Estimates for ideal, clean interfaces

According to ML-estimated r2SCAN+rVV10, NbTe2(10-1) [C2/m] on top of Ru(0001) [P63/mmc] has a separation work of 1.81 J m⁻².
According to ML-estimated r2SCAN+rVV10, Ca2Pt3O8(0001) [R-3m] on top of CrSi2(10-10) [P6222] has a separation work of 2.45 J m⁻².
At the ML-estimated r2SCAN+rVV10 level, Os(10-11) [P63/mmc] on top of K2Te(111) [Fm-3m] (remark: this method failed a lab check: work of separation) shows a separation work of 1.02 J m⁻².
At the ML-estimated r2SCAN+rVV10 level, PdCoO2(0001) [R-3m] on top of CuAu3(100) [Pm-3m] shows a separation work of 3.86 J m⁻².
At the ML-estimated r2SCAN+rVV10 level, Tl(0001) on Zr-terminated orthorhombic perovskite-type SrZrO3(101) (remark: this method failed a lab check: a work of adhesion's change between two substrates) shows an ideal work of separation (W_sep) of 0.62 J m⁻².
According to ML-estimated r2SCAN+rVV10, CaTi2O4(010) [Cmcm] on top of Au(100) [Fm-3m] has a separation work of 2.07 J m⁻².
At the ML-estimated r2SCAN+rVV10 level, Rh(100) [Fm-3m] on top of InBi(001) [P4/nmm] shows a separation work of 2.85 J m⁻².
At the ML-estimated r2SCAN+rVV10 level, BiI3(01-12) [R-3] on top of BaMoO4(001) [I41/a] shows a separation work of 0.35 J m⁻².
At the ML-estimated r2SCAN+rVV10 level, Pnnm NiSb2(010) on R-3c InF3(01-12) (remark: this method failed a lab check: work of separation) shows a separation work of 0.69 J m⁻².
At the ML-estimated r2SCAN+rVV10 level, Nb3Te(110) [Pm-3n] on top of ScNbO4(010) [P2/c] (remark: this method failed a lab check: work of separation) shows a separation work of 2 J m⁻².
At the ML-estimated r2SCAN+rVV10 level, C(0001) [P63/mmc] on top of SnSb2Te4(0001) [R-3m] (remark: this method failed a lab check: work of separation) shows a separation work of 0.27 J m⁻².
At the ML-estimated r2SCAN+rVV10 level, P4/mmm TaRu(101) on Fm-3m Rb2S(110) (remark: this method failed a lab check: work of separation) shows a separation work of 1.17 J m⁻².